Machine-learning estimates, not calculations

compound & method & remark & work of separation W_sep [J m⁻²] \\
\hline
RuAl(110) on HfN(110) (rock salt structure) & ML-r2SCAN+rVV10 & this method has passed no lab check, and failed one on pairs that react & 3.7 \\
trigonal Si₃N₄(101̄0)/LiBr(100) interface & ML-r2SCAN+rVV10 & - & 1 \\
Pa-3 PdSb2(111) on Im-3m Mo(111) & ML-r2SCAN+rVV10 & - & 4 \\
Mo(110)/GaN(101̄0) (wurtzite structure) & ML-r2SCAN+rVV10 & this method failed its lab check & 3.1 \\
LaRh(010)/CeO₂(110) interface & ML-r2SCAN+rVV10 & this method failed a lab check: work of separation & 2 \\
La(001)/Sc-ended ScB₂(0001) (aluminium diboride structure) & ML-r2SCAN+rVV10 & this method has passed no lab check, and failed one on pairs that react & 1.9 \\
RbF(100)/Nd₂O₃(0001) interface & ML-r2SCAN+rVV10 & - & 0.4 \\
Ti₅Te₄(110)/CaGeN₂(100) interface & ML-r2SCAN+rVV10 & this method failed a lab check: work of separation & 2 \\
Li(111)/TaSi₂(0001) interface & ML-r2SCAN+rVV10 & - & 2.2 \\
Pt(001)/V-ended V₂AlC(0001) (211 MAX structure) & ML-r2SCAN+rVV10 & this method has passed no lab check, and failed one on pairs that react & 6.1 \\
TbTe(100)/LaMg₂(110) interface & ML-r2SCAN+rVV10 & - & 1.2 \\
Zn₂SnO₄(010) [spinel (110)]/CuGaTe₂(110) interface & ML-r2SCAN+rVV10 & - & 1.2 \\
Rh(111)/Bi₂Ir₂O₇(111) interface & ML-r2SCAN+rVV10 & - & 2.9 \\
Sn(100)/NbO(110) interface & ML-r2SCAN+rVV10 & - & 1.6 \\
Pmn21 WTe2(001) on P21/c Co2Al9(101) & ML-r2SCAN+rVV10 & - & 1.2 \\
InBi(102)/CoF₂(101) interface & ML-r2SCAN+rVV10 & this method failed a lab check: work of separation & 0.5 \\